Estimated by a model fitted to DFT

Within estimated HSE06, Re on Si's site next to interstitial K in α-quartz SiO2 (remark: shallow levels aren't counted) is found to have a charge transition level (0/-1) below the conduction band minimum of 0.78 eV.
A complex of scandium replacing a hafnium atom and an oxygen interstitial in HfZrO4 [Pc] (an ordered alloy) was studied in surrogate HSE06 (remark: shallow levels aren't counted), where its CBM-referenced depth of ε(-1/-3) equals 3.12 eV.